Machine-learning estimates, not calculations

## garnet Y$_{3}$Al$_{5}$O$_{12}$ (Ia$\bar{3}$d), sulfur interstitial migration, neutral
ML-HSE06 hybrid DFT results
migration barrier: 0.93 eV

## fluorite-type CaF$_{2}$ (Fm$\bar{3}$m), bismuth interstitial migration, +5 charge state
ML-predicted r2SCAN meta-GGA results
migration barrier: 2.93 eV

## orthorhombic YF$_{3}$ (Pnma), tungsten interstitial migration, +4 charge state
ML-predicted r2SCAN meta-GGA results
migration barrier: 2.15 eV

## GaSb, titanium interstitial migration, +1 charge state
ML-estimated r2SCAN meta-GGA results
migration barrier: 1.34 eV

## WSe2 (P63/mmc), Pd migration by the interstitial mechanism, bulk 2H, charge 0
estimated r2SCAN meta-GGA results
migration barrier: 1.02 eV

## 4H-SiC (P6$_{3}$mc), molybdenum–vacancy pair moving on the silicon sublattice, +1 charge state
ML-estimated HSE06 hybrid DFT results
migration barrier: 5.89 eV

## ZrSiO4 (I41/amd), Ge migration by the interstitial mechanism, zircon-type, charge +2
ML-predicted HSE06 hybrid DFT results
migration barrier: 0.73 eV

## hcp Ti (P6$_{3}$/mmc), iodine–vacancy pair moving on the titanium sublattice
ML-predicted r2SCAN meta-GGA results
migration barrier: 0.86 eV